Machine-learning estimates, not calculations

According to ML-estimated r2SCAN+rVV10, a CrB-type TaB(010)/tetragonal ZrSiSe(001) junction has a work per unit area to separate the interface into two free surfaces of 2.34 J/m2.

According to ML-estimated r2SCAN+rVV10, the Sr(001)–KMgF3(110) interface (remark: this method failed a lab check: a work of adhesion's change between two substrates) has a reversible work per unit area to separate the interface into two free surfaces of 0.5 J/m2.

According to ML-estimated r2SCAN+rVV10, a hexagonal WC(11-20)/hexagonal Ho(0001) junction has a work per unit area to separate the interface into two free surfaces of 3.88 J/m2.

According to ML-estimated r2SCAN+rVV10, Ca(111) on Ta-ended Ta2B(001) (CuAl2 structure) (remark: this method has passed no lab check, and failed one on pairs that react) has a reversible work per unit area to separate the interface into two free surfaces of 2.17 J/m2.

At the ML-estimated r2SCAN+rVV10 level, a hexagonal La(0001)/cubic Ir(100) junction shows a work per unit area to separate the interface into two free surfaces of 4.77 J/m2.

According to ML-estimated r2SCAN+rVV10, a hcp Os(10-11)/trigonal Ti2O(01-11) junction has a work per unit area to separate the interface into two free surfaces of 5.2 J/m2.

At the ML-estimated r2SCAN+rVV10 level, P-3m1 Ni2In3(0001) on Fm-3m Al(111) shows a work per unit area to separate the interface into two free surfaces of 1.67 J/m2.

At the ML-estimated r2SCAN+rVV10 level, a cubic ZnSe(111)B/trigonal La2O3(01-11) junction shows a work per unit area to separate the interface into two free surfaces of 0.82 J/m2.

According to ML-estimated r2SCAN+rVV10, an orthorhombic BaPd(010)/cubic YNiBi(110) junction (remark: this method failed a lab check: work of separation) has a work per unit area to separate the interface into two free surfaces of 1.17 J/m2.

At the ML-estimated r2SCAN+rVV10 level, a hexagonal Ti2AlC(0001)/hexagonal LaBr3(11-20) junction (remark: this method failed a lab check: work of separation) shows a work per unit area to separate the interface into two free surfaces of 1.18 J/m2.

At the ML-estimated r2SCAN+rVV10 level, P63/mcm Mn5Ge3(10-10) on P-4m2 AlInP2(112) [zincblende (110)] (remark: this method failed a lab check: work of separation) shows a work per unit area to separate the interface into two free surfaces of 1.34 J/m2.

At the ML-estimated r2SCAN+rVV10 level, a cubic HoTe(100)/kesterite Cu2ZnGeTe4(001) junction (remark: this method failed a lab check: work of separation) shows a work per unit area to separate the interface into two free surfaces of 1.15 J/m2.

According to ML-estimated r2SCAN+rVV10, the V(110)–KBr(001) interface (remark: this method failed a lab check: a work of adhesion's change between two substrates) has a reversible work per unit area to separate the interface into two free surfaces of 0.49 J/m2.

According to ML-estimated r2SCAN+rVV10, the Al(001)–HfSi(111) interface (remark: this method has passed no lab check, and failed one on pairs that react) has a reversible work per unit area to separate the interface into two free surfaces of 2.44 J/m2.

According to ML-estimated r2SCAN+rVV10, a monoclinic CuAl(10-1)/tetragonal ThOS(001) junction (remark: this method failed a lab check: work of separation) has a work per unit area to separate the interface into two free surfaces of 0.98 J/m2.

At the ML-estimated r2SCAN+rVV10 level, P2/c LuTaO4(010) on I41/a SrZnF4(112) shows a work per unit area to separate the interface into two free surfaces of 1.52 J/m2.